orthorhombic Cs$_{12}$AgIBr$_{13}$F [Imma] by ML-r²SCAN+rVV10 -> hole mass 6.4 m_e
Sr2TaAl2AsO10 [Cm] by ML-r²SCAN+rVV10 -> hole mass 2.92 m_e
orthorhombic BaGa$_2$O$_3$S [Imm2] by ML-r²SCAN -> hole mass 3.3 m_e
trigonal CaBePH [P3m1] by ML-HSE06 with spin-orbit coupling where it matters, averaged at 300 K, over all directions -> mean hole mass in HSE06 0.48 mₑ
Na2LiSnBr6 [R3] by ML-r²SCAN+rVV10 -> hole mass 7.3 m_e
triclinic Rb$_2$Se$_2$O$_5$ [P1] by ML-r²SCAN -> hole mass 7.0 m_e
triclinic SrH$_4$V$_2$O$_8$ [P$\bar{1}$] by ML-r²SCAN -> hole mass 8.1 m_e
orthorhombic Sc$_2$Al$_3$Co$_3$SnRu$_3$S$_{16}$ [P2$_1$2$_1$2$_1$] by ML-r²SCAN -> hole mass 4.5 m_e
CsCl-type TlCl by ML-r²SCAN+rVV10 -> hole mass 0.58 m_e
orthorhombic Al$_6$Sb$_4$Te$_3$ [Imm2] by ML-r²SCAN+rVV10 -> hole mass 0.60 m_e
monoclinic SrV(TaO$_4$)$_2$ [C2/m] by ML-r²SCAN+U -> hole mass 10.1 m_e
Na3Mg12NbTl2S22 [P-1] by ML-r²SCAN -> hole mass 2.92 m_e